Surrogate-model predictions

At the estimated r2SCAN level, Ru in interstitial configuration [0] in TiO2 (anatase) shows a kinetic barrier to long-range diffusion of 1.5 eV. At the ML-predicted HSE06 level, W migration by the interstitial mechanism in YOF (R-3m) (rhombohedral, charge +6) shows a migration barrier of 2.83 eV. According to ML-estimated HSE06, the Be_i defect immediately neighbouring Fe on the Al sublattice in rhombohedral LaAlO3 (R-3c) (remark: shallow levels aren't counted) has a ε(+2/+1) above the valence band maximum of 2.8 eV. At the surrogate HSE06 level, In occupying one Zr site with an extra F atom between lattice sites as its nearest neighbour in monoclinic ZrO2 (P21/c) shows a defect-pair binding energy for In_Zr(-1) + F_i(-1) → In_Zr–F_i(-2) of -0.02 eV.